Approximate values from a learned model for known or invented materials:

(10-10) NiGa₂O₄ surface [R-3, no. 148] by ML-r2SCAN -> ionization potential (IP) 5.89 eV
SnOS [C2/c], (31-1) surface by ML-r²SCAN+rVV10 -> ionization potential (IP) 6.72 eV
(01-12) NiGd₆TiO₁₂ surface [R-3, no. 148] by ML-r2SCAN -> ionization potential (IP) 4.45 eV
KAgGeO3 [P212121], (010) surface by ML-r2SCAN -> ionization potential (IP) 4.79 eV
(100) Si(TeO₃)₂ surface [P4₂/m, no. 84] by ML-r²SCAN+rVV10 -> ionization potential (IP) 7.39 eV
(100) NbBO₄ surface [I-4, no. 82] by ML-r2SCAN -> ionization potential (IP) 8.94 eV
(110) SrTe surface [I-43m, no. 217] by ML-r²SCAN+rVV10 -> ionization potential (IP) 4.67 eV
(001) RbZn₄P₃ surface [P4/mmm, no. 123] by ML-r2SCAN -> ionization potential (IP) 1.55 eV